| Formula | Space group | Functional | Poisson ratio |
|---|---|---|---|
| RhPdSi<sub>2</sub> | P-3m1, no. 164 | ML-r2SCAN | 0.35 |
| Fe2Ga3Al5 | Pc | ML-r2SCAN | 0.24 |
| Sr<sub>2</sub>Ga<sub>2</sub>Bi<sub>2</sub>Au | I4/mmm, no. 139 | ML-r2SCAN+rVV10 | 0.33 |
| YbAuCd | Pnma | ML-r2SCAN | 0.35 |
| Sr<sub>6</sub>AlN<sub>2</sub> | C2/m, no. 12 | ML-r2SCAN+rVV10 | 0.26 |
| Cd<sub>2</sub>Al<sub>2</sub>S<sub>5</sub> | P2<sub>1</sub>, no. 4 | ML-r2SCAN | 0.29 |
| La4BiTe2S | P2/m | ML-r2SCAN+rVV10 | 0.28 |
| C10H10Li2O8Se2 | P-4 | ML-r2SCAN+rVV10 | 0.31 |
| SrPdIn2Si | P-3c1 | ML-r2SCAN | 0.31 |
| Ba<sub>4</sub>Y<sub>2</sub>Cu<sub>5</sub>CoO<sub>14</sub> | Cmmm, no. 65 | ML-r2SCAN+U | 0.29 |
| Sc<sub>2</sub>PdGe | P3m1, no. 156 | ML-r2SCAN | 0.32 |
| Ta<sub>4</sub>Nb<sub>8</sub>Ga<sub>3</sub>Pd | Pmmm, no. 47 | ML-r2SCAN | 0.35 |
| Sm<sub>2</sub>GaGe | P2<sub>1</sub>/m, no. 11 | ML-r2SCAN | 0.21 |
| Ba<sub>6</sub>ScRu<sub>2</sub>O<sub>12</sub> | C2/m, no. 12 | ML-r2SCAN | 0.29 |
| W<sub>7</sub>(PO<sub>4</sub>)<sub>6</sub> | P-1, no. 2 | ML-r2SCAN+U | 0.28 |
| Sr<sub>2</sub>CaPd<sub>3</sub>Bi<sub>4</sub> | P-4m2, no. 115 | ML-r2SCAN+rVV10 | 0.38 |
| Mn<sub>3</sub>FeAl<sub>2</sub> | P4mm, no. 99 | ML-r2SCAN | 0.22 |
| Ba<sub>3</sub>ZnRaCrO<sub>9</sub> | P6<sub>3</sub>mc, no. 186 | ML-r2SCAN | 0.33 |
| Dy2Y9Bi3H4S19 | P21 | ML-r2SCAN+rVV10 | 0.26 |
| LuPdZr | Pnma, no. 62 | ML-r2SCAN | 0.35 |
| DyNi3Al9 | R32 | ML-r2SCAN | 0.20 |
| Mg<sub>6</sub>LaIn | P-6m2, no. 187 | ML-r2SCAN | 0.31 |
| CaSb<sub>2</sub>F<sub>12</sub> | C2, no. 5 | ML-r2SCAN+rVV10 | 0.29 |
| Sr<sub>5</sub>PbP<sub>2</sub> | Cm, no. 8 | ML-r2SCAN | 0.25 |